single-layer BiOCl/IrO$_{2}$ (110) | ML-r2SCAN+rVV10 with HSE06 band edges (remark: this method failed a lab check) | Schottky barrier Φ$_{n}$ 0.33 eV
Pt$_{5}$Sn$_{3}$ (P4$_{2}$2$_{1}$2, no. 94) | ML-r2SCAN | predicted band-gap energy 0.00 eV
BiCuP$_{2}$Se$_{6}$ (R-3, no. 148) | ML-HSE06 | predicted band-gap energy 1.88 eV
melt-quenched amorphous Si-Ge-Ba-O (cation ratio Si:Ge:Ba = 86:8:6) | ML-r2SCAN (remark: a learned potential made the glass) | low-frequency dielectric constant 4.69
CaCs$_{2}$Te$_{4}$Th(001) slab (P2/m, no. 10), from the bulk band edges | ML-r2SCAN+rVV10 | ionization energy 2.04 eV
amorphous As63Al37 oxynitride with 36% N | ML-HSE06 (remark: a learned potential made the glass) | predicted E$_{gap}$ (incl. tail states) 3.50 eV
Cs2HgAsBr6 (Fm-3m) | ML-PBEsol | predicted band-gap energy 0.00 eV
CNTa$_{2}$ (P6$_{3}$/mmc, no. 194) | ML-r2SCAN, quasi-harmonic to first order | average linear CTE at 300 K (r2SCAN) 5.2 ppm/°C
orthorhombic W$_{2}$C (010)/α-Pt$_{2}$Si (101) interface | ML-r2SCAN+rVV10 (remark: this method failed a lab check) | work of separation W$_{sep}$ 3.60 J m⁻²
interface between Os (0001) and Ti-terminated Ti$_{2}$AlC (0001) | ML-r2SCAN+rVV10 (remark: this method failed a lab check) | work of separation W$_{sep}$ 6.13 J m⁻²
La2NiPdO6 (P21/c) | ML-r2SCAN+U | hole effective mass m$_{p}$* 2.06 m₀
Cu$_{2}$S$_{7}$W (P2$_{1}$, no. 4), T = 300 K | ML-r2SCAN | lattice thermal conductivity κ$_{pure}$ of isotopically pure material 1.60 W/mK
Ag$_{2}$As$_{2}$HfO$_{6}$ (C2/m, no. 12) | ML-r2SCAN | E$_{form}$ -1.65 eV atom⁻¹
melt-quenched amorphous HfTiON (36.9 at.% Hf, 1.5 at.% Ti, 30.8 at.% O and 30.8 at.% N) | ML-r2SCAN with HSE06's shift (remark: a learned potential made the glass; this method failed a lab check) | predicted Tauc band gap 3.13 eV
BaNi2SnTe4 (P3121), Ba vacancy, in the growth that favours it most | ML-r2SCAN with HSE06 band edges (remark: further charges may be stable) | formation energy with the Fermi level at midgap 0.71 eV
BiPt$_{2}$Zr$_{2}$ (P4/mbm, no. 127) | ML-r2SCAN | incompressibility 143 GPa
Al$_{0.9375}$In$_{0.0625}$As/GaAs heterostructure on a (001) GaAs$_{0.8125}$P$_{0.1875}$ substrate | ML-HSE06 + SOC (remark: this method failed a lab check) | ΔE$_{v}$ (In$_{0.0625}$Al$_{0.9375}$As relative to GaAs) -0.50 eV
BrCdHgSb(301) slab (Pmma, no. 51) | ML-r2SCAN+rVV10 | E$_{surf}$ 0.27 J m⁻²
a-Fe-Co-P (17 at.% Co and 13 at.% P, balance Fe) | ML-r2SCAN (remark: a learned potential made the glass; the modulus is about 15% above a fully relaxed glass's) | Young modulus 150 GPa
KInF3 (C2/m), interstitial F | ML-HSE06 (remark: further charges may be stable) | acceptor ionization energy (-1/0) 1.22 eV
Ti$_{5}$Si$_{3}$ on an AlGaN$_{2}$ (10-10) substrate | ML-r2SCAN with HSE06 band edges (remark: this method failed a lab check) | Schottky barrier Φ$_{n}$ 1.50 eV
NaBF4 (P4/nmm) | ML-r2SCAN+rVV10 | G 15.2 GPa
melt-quenched amorphous S-Ge-Si (43 at.% Ge and 11 at.% Si, balance S) | an ML model of a learned potential | specific mass 3.16 g/cc
amorphous Si52Al33P15 oxide | ML-r2SCAN+rVV10 (remark: a learned potential made the glass) | gravimetric density 2.38 g/cc
Cmce Bi2TeO6(010) on P4/mmm FePt(001) | ML-r2SCAN+rVV10 (remark: this method failed a lab check) | work of separation W$_{sep}$ 3.45 J m⁻²
a-Sc$_{0.9}$Sn$_{0.1}$O$_{1.55}$ gate dielectric on GaN | ML-r2SCAN with hybrid band edges (remark: a learned potential made the glass; this method failed a lab check) | conduction band offset (CBO, Sc$_{0.9}$Sn$_{0.1}$O$_{1.55}$ relative to GaN) 1.30 eV
Ag$_{3}$BaGa (I4mm, no. 107) | ML-r2SCAN | E$_{form}$ -0.21 eV atom⁻¹
monoclinic TaAs$_{2}$ (10-1)/trigonal CaMg$_{2}$Sb$_{2}$ (0001) | ML-r2SCAN+rVV10 with HSE06 band edges (remark: this method failed a lab check) | Schottky barrier Φ$_{n}$ 1.22 eV
MgSe$_{2}$Zn (P-4m2, no. 115), Se$_{\mathrm{i}}$ diffusion, path: the easiest | ML-HSE06 on a learned potential's paths | migration barrier 0.40 eV
Ga4AlSb5 (R3m), Mg on Ga's site | ML-r2SCAN+rVV10 with HSE06 band edges (remark: further charges may be stable) | acceptor ionization energy (-1/0) 0.01 eV
CoAl(110) on NaF(001) (rock salt structure) | ML-r2SCAN+rVV10 with HSE06 band edges | Schottky barrier Φ$_{n}$ 3.76 eV
In0.4375Ga0.5625As0.5625P0.4375/GaP on GaAs(001) | ML-HSE06 + SOC (remark: this method failed a lab check) | ΔE$_{c}$ (GaP relative to In$_{0.4375}$Ga$_{0.5625}$As$_{0.5625}$P$_{0.4375}$) 0.12 eV